Estimates, from a fitted model

Columns: ML-estimated energy of formation [eV/atom]; ML-estimated bulk modulus [GPa]
HCaN (Pnma): -0.86 53
Ta2Se2O11: -1.81 43.8
ReIn12 (Im-3): 0.00 48.4
Mo0.9Mn0.1: -0.01 254
Tm15O22: -3.93 149
InAlO3: -2.68 210
GdTi2Se6 (C2/m): -1.39 45.8
Pt0.194Ge0.776S2: -0.40 20.3
V2Sn: -0.16 141
Hg3I15InK6: -1.01 12.1
F2Hf: -3.06 101
Sm2EuPbSO8: -2.86 112
GeO3: -1.12 35.3
ErBi3: -0.46 55
SrAs: -1.20 45.8
Er2Os2O7: -2.44 198
CaBr2O6: -0.78 30.0
AlB2As3 (P6_3mc): -0.19 108
V4P3: -0.84 152
HfAu2 (Fd-3m): -0.59 169
Pb4Na3: -0.19 23.5
CuCo2Te4: -0.24 78
LaEuO3: -3.62 127
Ga4P2O9: -2.28 72
Sr2HN: -0.74 48.5
Rb2MgO2: -1.97 45.1
MnH2WO5: -1.80 54
Ti3N4 (titanium(IV) nitride) (I-43d): -1.55 248
SrY2CuO5 (Pnma): -3.08 131
Zn0.25Ni0.75PtF6 (R-3): -1.77 41.7
RuPt2: 0.01 295
Zn2SO5: -1.74 60